Task: estimate the ML-r2SCAN result for Hf2TiAl3 (R-3m, no. 166).
Answer: plasma frequency ωp 2.83 eV

Task: estimate the ML-r2SCAN result for YAg4Ga (F-43m, no. 216).
Answer: plasma frequency ωp 1.61 eV

Q: What does ML-r2SCAN give for DyHf2Ni3 (P4/mmm, no. 123)?
A: The plasma frequency ωp is 4.74 eV.

Task: estimate the ML-r2SCAN result for Hf2Sc7Ti3Ga3N4 (P4/mmm, no. 123).
Answer: plasma frequency ωp 2.39 eV

Q: What does ML-r2SCAN give for Fe4Ni15Sb (P4/mmm)?
A: The plasma frequency ωp is 3.90 eV.

Q: What does ML-r2SCAN give for La2Ru7B8 (P42/m, no. 84)?
A: The plasma frequency ωp is 1.78 eV.

Q: What does ML-r2SCAN give for In4TiNi5 (P4/mmm)?
A: The plasma frequency ωp is 4.52 eV.

Q: What does ML-r2SCAN give for V5Mo6Ir21 (Immm, no. 71)?
A: The plasma frequency ωp is 3.77 eV.

Q: What does ML-r2SCAN give for LiSc6CoTe2S2 (I4/mmm, no. 139)?
A: The plasma frequency ωp is 2.19 eV.

Q: What does ML-r2SCAN+rVV10 give for Ta2BeGa2Te2S3 (I-4m2, no. 119)?
A: The plasma frequency ωp is 1.68 eV.

Task: estimate the ML-r2SCAN result for Cu3Ta8As24 (Pm, no. 6).
Answer: plasma frequency ωp 2.10 eV

Q: What does ML-r2SCAN give for Y4IrTa3 (P4/mmm, no. 123)?
A: The plasma frequency ωp is 3.63 eV.